Estimated by a model fitted to DFT

Compound, Functional, Work of separation W_sep [J/m²]
WTe2 (001) (Pmn21) with a Nb3Pt (100) (Pm-3n) overlayer, ML-r²SCAN+rVV10, 1.59